Estimates for ideal, clean interfaces

{"formula": "film of cubic BeSe(110) on β-CdUO4(010)", "xc": "estimated r²SCAN+rVV10", "work of separation [J/m²]": 0.73}
{"formula": "film of rock-salt HoS(100) on orthorhombic Y4C5(010)", "xc": "estimated r²SCAN+rVV10", "work of separation [J/m²]": 1.51}